# Properties predicted by machine learning for materials that may not exist (not first-principles results)

When Sn₀.₉₇Nb₀.₀₃O₂.₀₁₅ glass is calculated with ML-r²SCAN with HSE06's shift (remark: a learned potential made the glass; this method failed a lab check), the predicted Tauc gap is 2.30 eV.
When In₀.₆Al₀.₂₁Sn₀.₁₉O₁.₅₉₅ glass is calculated with ML-r²SCAN with HSE06's shift (remark: a learned potential made the glass; this method failed a lab check), the predicted Tauc gap is 2.45 eV.
We ran ML-r²SCAN with HSE06's shift on Si₀.₄Y₀.₄Ti₀.₂O₁.₈ glass (remark: a learned potential made the glass; this method failed a lab check) and found that its predicted Tauc gap is 4.53 eV.
We ran ML-r²SCAN with HSE06's shift on Na₁₄Sb₂₇Se₅₉ glass (remark: a learned potential made the glass; this method failed a lab check) and found that its predicted Tauc gap is 1.45 eV.
When Bi₅₁Se₃₇Te₁₂ glass is calculated with ML-r²SCAN with HSE06's shift (remark: a learned potential made the glass; this method failed a lab check), the predicted Tauc gap is 0.93 eV.
When amorphous Si62P19B13Bi6 oxide is calculated with ML-r²SCAN with HSE06's shift (remark: a learned potential made the glass; this method failed a lab check), the predicted Tauc gap is 5.86 eV.
We ran ML-r²SCAN with HSE06's shift on amorphous Si45Te24S15Se16 (remark: a learned potential made the glass; this method failed a lab check) and found that its predicted Tauc gap is 1.72 eV.
When amorphous Sb18Te44Se38 is calculated with ML-r²SCAN with HSE06's shift (remark: a learned potential made the glass; this method failed a lab check), the predicted Tauc gap is 0.72 eV.
We ran ML-r²SCAN with HSE06's shift on amorphous Ti47W34Si19 oxide (remark: a learned potential made the glass; this method failed a lab check) and found that its predicted Tauc gap is 4.13 eV.
We ran ML-r²SCAN with HSE06's shift on Ta₀.₄₄Ca₀.₃₆Ti₀.₂O₁.₈₆ glass (remark: a learned potential made the glass; this method failed a lab check) and found that its predicted Tauc gap is 4.58 eV.
When Ga₈Se₈₈Te₄ glass is calculated with ML-r²SCAN with HSE06's shift (remark: a learned potential made the glass; this method failed a lab check), the predicted Tauc gap is 1.26 eV.
When amorphous Fe42Ta30Nb28 oxide is calculated with ML-r²SCAN with HSE06's shift (remark: a learned potential made the glass; this method failed a lab check), the predicted Tauc gap is 4.15 eV.
We ran ML-r²SCAN with HSE06's shift on HfAlOxNy glass (Hf:Al = 55:45, O:N = 80:20) (remark: a learned potential made the glass; this method failed a lab check) and found that its predicted Tauc gap is 4.24 eV.
When Ga₁₅Ge₁₉Se₁₆Sn₅₀ glass is calculated with ML-r²SCAN with HSE06's shift (remark: a learned potential made the glass; this method failed a lab check), the predicted Tauc gap is 0.27 eV.
When Zr₀.₅₃La₀.₄Ta₀.₀₇O₁.₈₃₅ glass is calculated with ML-r²SCAN with HSE06's shift (remark: a learned potential made the glass; this method failed a lab check), the predicted Tauc gap is 5.14 eV.
When non-crystalline 68.4HfO2·17.1Al2O3·14.5Ta2O5 is calculated with ML-r²SCAN with HSE06's shift (remark: a learned potential made the glass; this method failed a lab check), the predicted Tauc gap is 5.01 eV.